Machine-learning estimates (not simulated directly)

[ML-r²SCAN] Ag3In on InAlP2(001): energy per unit interface area = 0.66 J m⁻²
[ML-r²SCAN] CdSe(10-10)–CaBi2 interface: energy per unit interface area = -1.07 J m⁻²
[ML-r²SCAN] ZnO(10-10)–Dy interface: energy per unit interface area = -7.10 J m⁻²
[ML-r²SCAN] Lu3Si5 on AlGaAs2(110): energy per unit interface area = 0.08 J m⁻²
[ML-r²SCAN] Nb3Te on β-Ga2O3(100): energy per unit interface area = -0.72 J m⁻²
[ML-r²SCAN] PtTe2 on AlGaN2(10-10): energy per unit interface area = 1.89 J m⁻²
[ML-r²SCAN] Hf2Au on SiGe(001): energy per unit interface area = 0.38 J m⁻²
[ML-r²SCAN] PdSi on InAlP2(001): energy per unit interface area = 0.74 J m⁻²
[ML-r²SCAN] AlGaAs2(110)–Rh2Ge interface: energy per unit interface area = 0.59 J m⁻²
[ML-r²SCAN] Zr3Ir on 4H-SiC(0001): energy per unit interface area = 0.67 J m⁻²
[ML-r²SCAN] Si(110)–Co2B interface: energy per unit interface area = 0.58 J m⁻²
[ML-r²SCAN] 3C-SiC(001)–TaAl3 interface: energy per unit interface area = 2.36 J m⁻²
[ML-r²SCAN] AlAs(110)–ScSi interface: energy per unit interface area = 0.06 J m⁻²
[ML-r²SCAN] 3C-SiC(001)–ZrNi interface: energy per unit interface area = 1.42 J m⁻²
[ML-r²SCAN] AlSb(001)–W5Si3 interface: energy per unit interface area = 1.54 J m⁻²
[ML-r²SCAN] GaN(000-1)–NbCrN interface: energy per unit interface area = -0.06 J m⁻²